RhPd4Pt5 intermetallic (P4/mmm) was studied in ML-DFT-r2SCAN, where its g(E_F) equals 1.49 per eV per atom.
Within ML-DFT-r2SCAN, LaSm3Mg (C2/m) is found to have a g(E_F) of 0.99 per eV per atom.
Li2BeSn intermetallic (F-43m) was studied in ML-DFT-r2SCAN, where its g(E_F) equals 0.0622 per eV per atom.
Within ML-DFT-r2SCAN, yttrium tin germanide (YSnGe2) (P4/mmm) is found to have a g(E_F) of 0.489 per eV per atom.
La5IrSn2 intermetallic (Pbam) was studied in ML-DFT-r2SCAN, where its g(E_F) equals 0.79 per eV per atom.
Within ML-r2SCAN+rVV10, lanthanum rhodium iridium telluride (La4RhIrTe2) (P4/mmm) is found to have a g(E_F) of 0.662 per eV per atom.
Within ML-DFT-r2SCAN, Au3IrGa4 intermetallic (Pm) is found to have a g(E_F) of 0.258 per eV per atom.
yttrium aluminum antimonide (Y4AlSb8) (I4/mmm) was studied in ML-r2SCAN+rVV10, where its g(E_F) equals 0.289 per eV per atom.
Cr47C48S (P-62m) was studied in ML-r2SCAN+rVV10, where its g(E_F) equals 0.253 per eV per atom.
Within ML-DFT-r2SCAN, La2As4GaMg (R-3m) is found to have a g(E_F) of 0.409 per eV per atom.
Within ML-DFT-r2SCAN, Na2Sr3Pd intermetallic (Cmmm) is found to have a g(E_F) of 0.635 per eV per atom.
Within ML-DFT-r2SCAN, Rh5Zn6Sn intermetallic (Immm) is found to have a g(E_F) of 0.234 per eV per atom.